A machine-learned model estimated all of the following values to approximate the stated functional; they are not calculations or measurements. Some random noise has been added.

Our ML-predicted hybrid DFT (HSE06) estimate of the binding energy (neutral pair from neutral constituents, positive if bound) for the complex formed by Ga on a lattice site and Sr on a lattice site in diamond-cubic germanium is 0.5 eV.
Note that the ML-predicted r2SCAN+rVV10 relaxed separation work (lower of the values for leaving the impurity on the film or on the substrate) for TiN(001)/V2C(110) with a sheet density of 4.6e14 Ti atoms per cm² between film and substrate (remark: this method has passed no lab check, and failed one on pairs that react) is 2.9 J m-2.
This section concerns a single Nb interstitial in the interfacial region of Y (hcp)/Si(111) (remark: an idealized interface), whose segregation energy (final minus initial energy as the dopant leaves the semiconductor interior for the best interface site) in ML-predicted DFT (r2SCAN) is -1.4 eV.
The entry for F at an interstitial site at the interface of SiGe(110) with an overlayer of TaB2 (remark: an idealized interface) records the ML-predicted DFT (r2SCAN) segregation energy as -0.73 eV.
ML-predicted DFT (r2SCAN) puts the interface segregation energy (referenced to the dopant inside the semiconductor, negative if the best interface site attracts it) for the Lu/Si(111) heterointerface hosting one Sc atom in an interstitial position (remark: an idealized interface) at about -2.8 eV.
Modelling the nearest-neighbour configuration of one Cl atom in place of a host S atom and the W-on-Mo substitution in MoS2 monolayer with ML-predicted hybrid DFT (HSE06), one finds that the binding energy (drop in energy from two distant neutral defects to one neutral pair) is 1.7 eV.
Result for the Al_i defect at the buried interface of V-covered Si(110) (remark: an idealized interface), ML-predicted DFT (r2SCAN) level, segregation energy (energy change on moving the dopant from inside the semiconductor to its most stable interface site): -2.85 eV.
Note on YGe on Si(100) with the Ru interstitial at the interface (remark: an idealized interface): energy of segregation (dopant at the optimal interface site minus dopant in the semiconductor) with ML-predicted DFT (r2SCAN) is about -2.3 eV.
The value we adopt for the ML-predicted hybrid DFT (HSE06) interstitial trapping energy of the Ti interstitial added to the vacancy-dopant cluster SbV in Ge (remark: all defects neutral) is 2.88 eV.
At the ML-predicted DFT (r2SCAN) level, the bulk-to-interface segregation energy for one Zr atom in an interstitial position at an interface site in the Re/Si(111) stack (remark: an idealized interface) is -1.02 eV.
Applied to Cu(001) on CoSi(110) with 5.5 atoms/nm² of N trapped beneath the film (remark: this method has passed no lab check, and failed one on pairs that react), ML-predicted r2SCAN+rVV10 gives the work of adhesion (energy per area to part the interface into relaxed surfaces, leaving the impurity where the energy is lower) as 2.51 J m-2.
In the case of the AgMg(110)-on-ScB2(10-11) interface carrying F at 1/3 monolayer coverage (remark: this method has passed no lab check, and failed one on pairs that react), the relaxed work of separation from ML-predicted r2SCAN+rVV10 is about 1.2 J m-2.
The ML-predicted DFT (r2SCAN) number for the interface segregation energy (referenced to the dopant inside the semiconductor, negative if the best interface site attracts it) of a single Al atom replacing Si at an interface site in the Hf5Ge3/SiGe(110) stack (remark: an idealized interface) is -0.9 eV.
